About these data: all values are estimated by a machine-learned model of the named method and are neither calculated nor measured. Some random noise has been added.

With ML-HSE06, the binding energy (drop in energy from two distant neutral defects to one neutral pair) for the Zr monovacancy adjacent to the Ag_Si substitutional defect in zircon, ZrSiO4 is 1.87 eV.
ML-HSE06 predicts the defect binding energy (pair and separate parts all uncharged, positive means bound) for the Co-on-Ce substitution and one Ca atom in place of a host Ce atom in adjacent positions in the CeO2 (Fm-3m) lattice to be 0.12 eV.
The ML-HSE06 value of the pair binding strength (energy by which the neutral pair lies below its separate neutral constituents) for a pair of adjacent defects in litharge-type SnO comprising a single F interstitial and the S_O substitutional defect is 0.5 eV.
Based on ML-HSE06, the neutral complex binding energy for Ru at a site normally held by In paired with the Ga monovacancy at nearest-neighbour distance in In0.5Ga0.5As, with In and Ga in alternate (001) planes (the real alloy is mostly random) is estimated at about 0.59 eV.
For the first-neighbour pair formed by Sb on the Al sublattice and Pd at an interstitial site in AlN, the ML-HSE06 pair dissociation energy (energy needed to split the neutral pair into isolated neutral defects) is 1.0 eV.
The ML-HSE06 prediction for the defect-pair binding energy (all species neutral, positive for attraction) of a complex of one Cl atom in an interstitial position and a single S atom replacing O at nearest-neighbour separation in GeO2 (P3121) is 1.3 eV.
